Estimated by a model fitted to DFT

{"compound": "PdHg (101) deposited on Cu (100)", "method": "ML-r2SCAN+rVV10", "work of separation [J/m^2]": 2.8}
{"compound": "BaF2 (110) deposited on AgInSe2 (101)", "method": "ML-r2SCAN+rVV10", "work of separation [J/m^2]": 0.45}
{"compound": "Ti2N (110) deposited on Rb2PtCl6 (111)", "method": "ML-r2SCAN+rVV10", "remark": "this method failed a lab check: work of separation", "work of separation [J/m^2]": 2.19}
{"compound": "HoRh (100) deposited on ScPt (111)", "method": "ML-r2SCAN+rVV10", "work of separation [J/m^2]": 3.81}
{"compound": "PtSn (10-11) deposited on NaYS2 (10-11)", "method": "ML-r2SCAN+rVV10", "remark": "this method failed a lab check: work of separation", "work of separation [J/m^2]": 1.37}
{"compound": "GaP (100) deposited on AlAs (110)", "method": "ML-r2SCAN+rVV10", "work of separation [J/m^2]": 1.08}
{"compound": "P-6m2 LiPd(10-10) on P63/mmc MnTe(10-10)", "method": "ML-r2SCAN+rVV10", "remark": "this method failed a lab check: work of separation", "work of separation [J/m^2]": 1.68}
{"compound": "LaSe (100) deposited on BeF2 (10-11)", "method": "ML-r2SCAN+rVV10", "remark": "this method failed a lab check: work of separation", "work of separation [J/m^2]": 0.96}